Approximate values from a learned model for known or invented materials (not simulated directly):

ML-r2SCAN+U run on CuN2O6 (Cmc2_1) (remark: without LO-TO splitting) finished: ω_max(Γ) = 1588 1/cm